These calculated values have been blurred a little, so none is exact

We ran approximate HSE06 on C substituting for Al paired with Ti substituting for Al in alpha-aluminum oxide [R-3c] (remark: C_Al–Ti_Al(-4) has rearranged away from the named sites; the host may rearrange around C_Al–Ti_Al(-4); the host may rearrange around C_Al(-3)) and found that its binding energy (positive if they attract) (C_Al(-3) + Ti_Al(-1) → C_Al–Ti_Al(-4)) is 1.28 eV.

When Lu substituting for Hf paired with Y substituting for Hf in m-hafnia is calculated with approximate HSE06, the binding energy (positive if they attract) (Lu_Hf(0) + Y_Hf(0) → Lu_Hf–Y_Hf(0)) is 1.06 eV.

We ran approximate r2SCAN on Sb(i) diffusion in hexagonal BeO (beryllium oxide) [P63mc] (wurtzite, 3+ charge state) (remark: In r2SCAN a form with the displaced host atom further from the guest, or the host further rearranged, lies up to 0.1 eV below the lowest compact form) and found that its migration barrier (in all three dimensions) is 2.35 eV.

When Fe substituting for Ga paired with S substituting for N in GaN (gallium nitride) is calculated with approximate HSE06, the transition level above valence band (+1/0) is 1.66 eV.